formula  space group  system  method  remark  result
Ge3N4  P63/m  P replacing N  ML-r²SCAN with HSE06 band edges  further charges may be stable  transition level above valence band (+1/0) 1.0 eV
Hf4Ti2Ag3Pt27  P4/mmm  -  ML-DFT (r2SCAN)  -  predicted band gap 0.0 eV